Output of a DFT surrogate for known or invented materials (not simulated directly)

- Ta2SbO7 (space group Cc), (010) surface, from the bulk band edges: ML-HSE06 E_vac − E_VBM 7.70 eV
- Rh impurity in Ni at T = 500 K: ML-r2SCAN ΔG_seg at grain boundaries -0.26 eV
- ZrRh–amorphous HfO2 interface: ML-r2SCAN (remark: a learned potential made the glass; this method failed a lab check) effective metal work function 3.66 eV
- In0.1875Al0.125Ga0.6875As/InxGa1−xP (x = 0.9375), strained to InP (001): ML-HSE06 + spin-orbit coupling (remark: this method failed a lab check) barrier height for holes going from In0.1875Al0.125Ga0.6875As to In0.9375Ga0.0625P 0.47 eV